Machine-learning estimates for materials that may not exist (not first-principles results):

Q: What does ML-r2SCAN meta-GGA give for ScRhB (space group P63mc)?
A: The estimated band gap is 0.0 eV.

Q: What does ML-r2SCAN+rVV10 give for LiScGeO4 (space group Pnma)?
A: The estimated band gap is 4.7 eV.